Ti₂WGe₂ (space group P4/mbm); ML-DFT (r2SCAN); estimated electronic band gap: 0.0 eV
Tl₄Ca₈RhNb₁₀ReO₄₀ (space group P4/m); ML-DFT (r2SCAN); estimated electronic band gap: 0.8 eV
YAu2InGa (space group P4/nmm); ML-DFT (r2SCAN); estimated electronic band gap: 0.0 eV
VCo₉Si₂ (space group P4/mmm); ML-DFT (r2SCAN); estimated electronic band gap: 0.0 eV
C₁₅H₁₅IN₂O₄ (space group Cc); ML-r²SCAN+rVV10; estimated electronic band gap: 2.7 eV
BaMgVF₆ (space group C2); ML-r²SCAN+U; estimated electronic band gap: 2.6 eV
Cu2P4O9 (space group C2/c); ML-r²SCAN+U; estimated electronic band gap: 3.0 eV
Na₂Sr₃GaNiF₁₅ (space group P2/m); ML-r²SCAN+U; estimated electronic band gap: 1.8 eV